ML estimates for possibly hypothetical materials.

ML-r²SCAN predicts that largely disordered Ru3Hf on amorphous HfO2 with 4.5 O/nm² between them (remark: a learned potential made the glass; this method failed a lab check) has an effective gate work function φ_m,eff of 4.42 eV.
ML-r²SCAN gives AlCr on amorphous ZrO2 (remark: a learned potential made the glass; this method failed a lab check) an effective gate work function φ_m,eff of 3.65 eV.
ML-r²SCAN gives Hf3Lu on amorphous ZrO2 (remark: a learned potential made the glass; this method failed a lab check) an effective gate work function φ_m,eff of 3.63 eV.
ML-r²SCAN gives a Ti3Au gate electrode on Al2O3 (remark: a learned potential made the glass; this method failed a lab check) an effective gate work function φ_m,eff of 3.84 eV.
ML-r²SCAN predicts that Cu3Ga on amorphous HfO2 with 2 O/nm² between them (remark: a learned potential made the glass; this method failed a lab check) has an effective gate work function φ_m,eff of 4.58 eV.
ML-r²SCAN predicts that crystalline NbAlN2 on amorphous HfO2 with 7 O/nm² between them (remark: a learned potential made the glass; this method failed a lab check) has an effective gate work function φ_m,eff of 4.60 eV.
ML-r²SCAN gives an IrLu gate electrode on HfO2, interfacial oxygen 4.5 nm⁻² (remark: a learned potential made the glass; this method failed a lab check) an effective gate work function φ_m,eff of 3.86 eV.
ML-r²SCAN predicts that a Tl3Ti gate electrode on HfO2, interfacial oxygen 2 nm⁻² (remark: a learned potential made the glass; this method failed a lab check) has an effective gate work function φ_m,eff of 3.87 eV.